# Learned estimates of DFT results for materials that may not exist (not calculations)

cubic Cu$_{3}$TaSe$_{2}$S$_{2}$ (F$\bar{4}$3m); ML-r2SCAN; static relative permittivity: 6.3
Sr5Ca2N7 (P-1); ML-r2SCAN; static relative permittivity: 17
Y3Sc3In4Rh2O18 (P-1); ML-r2SCAN+U and HSE06; static relative permittivity: 18
tetragonal K$_{2}$RuH$_{4}$ (P4$_{2}$/mnm); ML-r2SCAN; static relative permittivity: 7
tetragonal ZnIn$_{2}$SnP$_{4}$ (I$\bar{4}$); ML-r2SCANh; static relative permittivity: 12
monoclinic NaYMgWO$_{6}$ (P2$_{1}$); ML-r2SCAN+U, with HSE06's ε∞; static relative permittivity: 16
C24H18N4O6PdS2 (P-1); ML-r2SCAN and r2SCAN+rVV10; static relative permittivity: 4.3
orthorhombic Zn$_{2}$Zr$_{5}$O$_{12}$ (P2$_{1}$2$_{1}$2$_{1}$); ML-r2SCAN; static relative permittivity: 23
LiMgCd3BiSe6 (P63mc); ML-r2SCAN and r2SCAN+rVV10; static relative permittivity: 14
trigonal BiCrTeO$_{6}$ (P$\bar{3}$1c); ML-r2SCAN+U and HSE06; static relative permittivity: 22
Fe2O2Te (C2); ML-r2SCAN+U and HSE06; static relative permittivity: 17
monoclinic SmHfF$_{7}$ (P2$_{1}$); ML-r2SCAN0; static relative permittivity: 6.4
orthorhombic GeCsSe (Pnna); ML-r2SCAN+rVV10; static relative permittivity: 9
rhombohedral BaLa$_{2}$PtF$_{12}$ (R$\bar{3}$); ML-r2SCAN; static relative permittivity: 10
Na2Mg12As3H5N6 (Ia-3d); ML-r2SCAN; static relative permittivity: 14
orthorhombic Cr$_{2}$Cu$_{2}$PoSb$_{2}$O$_{14}$ (Pmna); ML-r2SCAN+U and HSE06; static relative permittivity: 15
orthorhombic Fe$_{3}$GaO$_{6}$ (Cmc2$_{1}$); ML-r2SCAN; static relative permittivity: 15
orthorhombic NaGe$_{3}$O$_{4}$ (Pbca); ML-r2SCAN+rVV10; static relative permittivity: 9
cubic CrF$_{3}$ (Pm$\bar{3}$m); ML-r2SCAN+U and HSE06; static relative permittivity: 5.0
tetragonal RbNa$_{2}$NiO$_{2}$ (I4/mmm); ML-r2SCAN and HSE06; static relative permittivity: 9
orthorhombic Sr$_{7}$FeCu$_{16}$O$_{24}$ (Pmmm); ML-r2SCAN+U, with HSE06's ε∞; static relative permittivity: 12
KLiCu2Te2 (C2/m); ML-r2SCAN and HSE06; static relative permittivity: 10
K6MgCl8 (Cmce); ML-r2SCAN; static relative permittivity: 5.4
LiCaLuMgS4 (P2/m); ML-r2SCAN and r2SCAN+rVV10; static relative permittivity: 15